Machine-learning estimates, not calculations

surrogate HSE06 run on silicon, nearest-neighbour pair of the K_i defect and the Ga-on-Si substitution finished: binding energy (positive if they attract) (Ga_Si(-1) + K_i(+1) → Ga_Si–K_i(0)) = 0.6 eV
surrogate HSE06 run on tetragonal SrTiO3, B on the Sr sublattice as a nearest neighbour of Ta at a site normally held by Sr (remark: shallow levels aren't counted) finished: energy of the +5/+4 transition above the valence band top = 0.14 eV
ML-predicted HSE06 run on wurtzite AlN, In_Al substitutional defect paired with the Sr-on-Al substitution at nearest-neighbour distance finished: neutral-state association energy = -0.03 eV
ML-HSE06 run on bulk 2H-MoS2, F_S substitution beside substitutional Br on the S sublattice (remark: shallow levels aren't counted) finished: CBM-referenced depth of ε(+2/+1) = 1.27 eV
ML-HSE06 run on sphalerite ZnSe, Li occupying one Zn site directly beside one Ba atom in place of a host Zn atom finished: binding energy evaluated at the conduction band's bottom = 0.12 eV
ML-HSE06 run on rhombohedral LaAlO3, Sn on Al's site next to Sr on La's site (remark: shallow levels aren't counted) finished: CBM-referenced depth of ε(0/-1) = 0.25 eV
surrogate HSE06 run on cubic Y2O3, interstitial N atom directly beside substitutional Mo on the Y site finished: binding energy (positive if they attract) (Mo_Y(+3) + N_i(+1) → Mo_Y–N_i(+4)) = -0.3 eV
ML-estimated HSE06 run on 3C-SiC, Bi replacing a C atom paired with a H interstitial finished: charge-neutral pair binding energy = 1.91 eV
surrogate HSE06 run on h-BN, Ba on B's site next to Be on B's site (remark: shallow levels aren't counted) finished: transition level above valence band (0/-1) = 2.54 eV
ML-r2SCAN run on Ta in Im-3m, P hopping via vacancies, bcc, on Ta's site, paired with a vacancy of Ta finished: long-range migration barrier = 1.08 eV
ML-HSE06 run on rock-salt MgO, 1NN complex of S on the O sublattice with a single H interstitial (remark: shallow levels aren't counted) finished: transition level above valence band (+1/-1) = 5.01 eV
ML-predicted HSE06 run on diamond-cubic Ge, Au on Ge's site next to interstitial Li finished: binding energy for Au_Ge(-1) + Li_i(+1) → Au_Ge–Li_i(0) = 0.56 eV